Estimated by a model fitted to DFT

| Crystal | Case | Method | Result |
|---|---|---|---|
| zinc-blende ZnSe | Fe on Zn's site next to Na on Zn's site | ML-estimated HSE06 | energy released by the reaction Fe_Zn(+1) + Na_Zn(-1) → Fe_Zn–Na_Zn(0) 0.48 eV |
| α-Al2O3 | I on O's site next to Ti on Al's site | ML-predicted HSE06 | reaction energy gain for I_O(+3) + Ti_Al(+1) → I_O–Ti_Al(+4) -0.68 eV |